A fitted model's guesses for known or invented materials (not simulated directly):

Calculations on Zr₁₈Ga₂MoC₆N₃O₁₄ (P3, #143) with ML-r²SCAN yield a Drude plasma energy ħΩ_p of 2.50 eV.

Calculations on the Mg-Pt-Ga compound MgPtGa₄ (I4/mcm, #140) with ML-r2SCAN+rVV10, from the Fermi surface yield a mean plasma energy ħω_p of 5.07 eV.

Calculations on the Sc-Zn-Ga-Al compound Sc₂Zn₄GaAl₃ (P3, #143) with ML-r²SCAN yield a Drude plasma energy ħΩ_p of 4.21 eV.

Calculations on nickel copper antimonide (Ni₆Cu₅Sb) (P2/m, #10) with ML-r²SCAN yield a Drude plasma energy ħΩ_p of 4.35 eV.

Calculations on LaYRhZn (F-43m) with ML-r²SCAN yield a Drude plasma energy ħΩ_p of 4.58 eV.

With ML-r2SCAN+rVV10, we obtain for the Ti-Ir compound Ti₃Ir (Pm3̄n, #223) a Drude plasma energy ħΩ_p of 3.26 eV.

Calculations on Nb4ZnSi (P4/mcc) with ML-r²SCAN yield a Drude plasma energy ħΩ_p of 3.24 eV.

With ML-r²SCAN, we obtain for the Sc-Au-Zn compound Sc₃Au₂Zn₉ (Immm, #71) a Drude plasma energy ħΩ_p of 4.01 eV.

Calculations on ytterbium copper antimonide (YbCuSb) (P6₃/mmc, #194) with ML-r²SCAN yield a Drude plasma energy ħΩ_p of 1.77 eV.

With ML-r²SCAN, we obtain for Zr4Cu2In5 (P2/m) a Drude plasma energy ħΩ_p of 2.61 eV.

With ML-r2SCAN+U, we obtain for barium yttrium nickel oxide (BaYNiO₄) (Cmcm, #63) a Drude plasma energy ħΩ_p of 2.00 eV.

With ML-r²SCAN, we obtain for Ag₄AsS₃ (Cc, #9) a Drude plasma energy ħΩ_p of 1.78 eV.

Calculations on the In-Pt-Al compound InPtAl (Pnma, #62) with ML-r²SCAN yield a Drude plasma energy ħΩ_p of 6.08 eV.

Calculations on the Rh-Pd-Cu compound RhPd₆Cu₅ (Immm, #71) with ML-r²SCAN yield a Drude plasma energy ħΩ_p of 3.98 eV.

With ML-r²SCAN, we obtain for rhodium zinc chloride (Rh₄Zn₃Cl) (P4/mmm, #123) a Drude plasma frequency calculated with r2SCAN of 4.08 eV.

Calculations on the Ca-Ru-Ga-Ni compound CaRu₂Ga₂Ni (P4/mmm, #123) with ML-r²SCAN yield a Drude plasma energy ħΩ_p of 3.59 eV.

Calculations on iridium platinum germanide (IrPt₃Ge₄) (Pm, #6) with ML-r²SCAN yield a Drude plasma frequency calculated with r2SCAN of 3.84 eV.

With ML-r²SCAN, we obtain for the Mg-Au-Pd compound Mg₄Au₂Pd₃ (P1̄, #2) a Drude plasma energy ħΩ_p of 6.27 eV.

With ML-r2SCAN+rVV10, we obtain for In₃GeTe₅ (Cmmm, #65) a Drude plasma energy ħΩ_p of 3.33 eV.

With ML-r²SCAN, we obtain for the Y-Mn-Rh compound Y₂MnRh₃ (R3̄m, #166) a Drude plasma energy ħΩ_p of 3.52 eV.

Calculations on the Ba-Mg-Zn-Rh compound BaMgZn₂Rh (I4mm, #107) with ML-r²SCAN yield a Drude plasma energy ħΩ_p of 4.14 eV.

With ML-r²SCAN, we obtain for RbCd4As3 (R-3m) a Drude plasma energy ħΩ_p of 0.39 eV.

Calculations on Zr2IrAs (Amm2) with ML-r²SCAN yield a Drude plasma energy ħΩ_p of 3.72 eV.

Calculations on hafnium tantalum iridium silicide (Hf₂TaIr₄Si₄) (Immm, #71) with ML-r²SCAN yield a Drude plasma energy ħΩ_p of 2.86 eV.

With ML-r²SCAN, we obtain for the Sr-La-In compound SrLa₆In₅ (Immm, #71) a Drude plasma energy ħΩ_p of 2.16 eV.

Calculations on Ti₂NiIrCu₂Ga₂ (P4̄m2, #115) with ML-r²SCAN yield a Drude plasma energy ħΩ_p of 3.02 eV.

Calculations on MgScAl4P2Rh4 (Fddd) with ML-r²SCAN yield a Drude plasma energy ħΩ_p of 3.21 eV.

Calculations on the Y-In-Sn compound YIn₂Sn (I4̄m2, #119) with ML-r²SCAN yield a Drude plasma energy ħΩ_p of 5.40 eV.

Calculations on Au2MnTa3 (Imma) with ML-r²SCAN yield a Drude plasma energy ħΩ_p of 3.87 eV.

With ML-r²SCAN, we obtain for the La-Mg-Zn compound LaMg₆Zn₄ (P6̄m2, #187) a Drude plasma energy ħΩ_p of 4.23 eV.

Calculations on the Cr-Ni-Rh compound CrNi₂Rh₃ (Cmmm, #65) with ML-r²SCAN yield a Drude plasma energy ħΩ_p of 4.98 eV.

With ML-r²SCAN, we obtain for the Mg-Cu-Zn compound MgCu₂Zn₉ (P6/mmm, #191) a Drude plasma energy ħΩ_p of 6.38 eV.